Estimated by a model fitted to DFT

At the estimated r²SCAN+rVV10 level, a film of cubic GeTe (110) on stannite-type Cu2CdGeTe4 (001) shows a separation work of 0.45 J/m². According to estimated r²SCAN+rVV10, NiAl (110) on SiC (10−10) (4H structure) (remark: this method failed its lab check) has an ideal work of separation (W_sep) of 2.55 J/m². According to estimated r²SCAN+rVV10, a film of tetragonal Ti5Te4 (110) on simple cubic Po (100) has a separation work of 0.55 J/m². At the estimated r²SCAN+rVV10 level, Fm-3m Rh(100) on R32 Ni3Se2(10-11) shows a separation work of 2.85 J/m².